Machine-learning estimates, not calculations

With estimated r2SCAN+rVV10, we obtain for the tetragonal PdHg(111)/hexagonal VP(10-10) interface a work of separation of 2.1 J/m^2.